## NiPtSi2 in Cm
ML-DFT-r2SCAN results
min. plasma freq.: 4.17 eV

## La6IrP2S3 in C2/m
ML-r²SCAN+rVV10 results
min. plasma freq.: 1.64 eV

## MgTiIr2 in P4/mmm
ML-DFT-r2SCAN results
min. plasma freq.: 1.94 eV

## Ca6V9Ni4C20 in I4_1/amd
ML-DFT-r2SCAN results
min. plasma freq.: 0.94 eV

## Pr2SnGe4SbRh6 in P-4m2
ML-DFT-r2SCAN results
min. plasma freq.: 2.47 eV

## BaZnBiAs in I4/mmm
ML-r²SCAN+rVV10 results
min. plasma freq.: 0.39 eV

## Mn3Se8 in P4/mmm
ML-DFT-r2SCAN results
min. plasma freq.: 1.94 eV

## BaIn in I4_1/amd
ML-DFT-r2SCAN results
min. plasma freq.: 1.51 eV

## PdPt8Al2 in C2/m
ML-DFT-r2SCAN results
min. plasma freq.: 2.97 eV

## Fe2IrPt6 in Fmmm
ML-DFT-r2SCAN results
min. plasma freq.: 4.42 eV

## Ba8Rh3Au in R-3m
ML-r²SCAN+rVV10 results
min. plasma freq.: 2.42 eV

## Ru3Ba5 in Cmmm
ML-DFT-r2SCAN results
min. plasma freq.: 1.63 eV

## Sr2PtIr5 in Cmcm
ML-DFT-r2SCAN results
min. plasma freq.: 2.00 eV

## ScAgLa2 in R3m
ML-DFT-r2SCAN results
min. plasma freq.: 2.21 eV

## NbZn5CrRh5 in P42/mnm
ML-DFT-r2SCAN results
min. plasma freq.: 2.16 eV

## HfAuGe2 in Pbam
ML-DFT-r2SCAN results
min. plasma freq.: 3.76 eV

## LaIn6Bi in Cmmm
ML-DFT-r2SCAN results
min. plasma freq.: 5.10 eV

## FePt3Ga in C2/c
ML-DFT-r2SCAN results
min. plasma freq.: 4.11 eV

## Sr2PtAg in P4mm
ML-DFT-r2SCAN results
min. plasma freq.: 3.87 eV

## PdNb2Ru6 in P-62m
ML-DFT-r2SCAN results
min. plasma freq.: 3.40 eV

## La3YIr2 in R-3m
ML-DFT-r2SCAN results
min. plasma freq.: 3.06 eV

## NbIrIn in Pnma
ML-DFT-r2SCAN results
min. plasma freq.: 2.75 eV

## Sn5Au2Ga in Pbam
ML-DFT-r2SCAN results
min. plasma freq.: 4.73 eV

## Ba2Pd4InSn3 in P-4m2
ML-DFT-r2SCAN results
min. plasma freq.: 3.20 eV

## Sn2RhIr5 in Pbam
ML-DFT-r2SCAN results
min. plasma freq.: 3.08 eV

## IrIn8Sn2 in P-1
ML-DFT-r2SCAN results
min. plasma freq.: 4.03 eV

## La8GeSe5 in I-4
ML-r²SCAN+rVV10 results
min. plasma freq.: 1.90 eV

## Y3Cu2 in P4/mmm
ML-DFT-r2SCAN results
min. plasma freq.: 2.28 eV

## NiAu2Fe in I4/mmm
ML-DFT-r2SCAN results
min. plasma freq.: 6.01 eV

## UNiPo3 in Cmcm
ML-r²SCAN+rVV10 results
min. plasma freq.: 0.87 eV

## Ti2Zn2Al in I4/mmm
ML-DFT-r2SCAN results
min. plasma freq.: 2.66 eV

## MnPt6In5 in P-31m
ML-DFT-r2SCAN results
min. plasma freq.: 4.98 eV